Note: every value here is a machine-learned estimate of the named method's result; none was calculated or measured. Some random noise has been added.

Property: relaxed separation energy per unit area; system: a film of Ti(0001) on rock salt-type ScN(001) with 1.30 ML of H at the interface (remark: this method failed its lab check); surrogate r2SCAN+rVV10 value: about 2.1 J/m².
Estimated impurity-modified work of separation for Au(111) deposited over 12.7 atoms of Cl per square nanometre on Ta-ended Ta2N(10-11) (ε-Fe2N structure) (remark: not checked against measurements) (surrogate r2SCAN): 0.01 J/m².
In the surrogate r2SCAN+rVV10 description of Pt(111) on Pt-ended PtCoO2(0001) (delafossite structure) with Zr at a dose of 8.3e14 cm^-2 trapped beneath the film (remark: this method has passed no lab check, and failed one on pairs that react), the relaxed work of separation (cost per unit area of detaching the film, with the impurity on the more favourable face) is 6.1 J/m².
Here the relaxed work of separation for B-ended CuAl2-type Ta2B(001) covered first with 1/2 ML of O and then with Cd(0001) (remark: not checked against measurements) is given by surrogate r2SCAN as 0.4 J/m2.
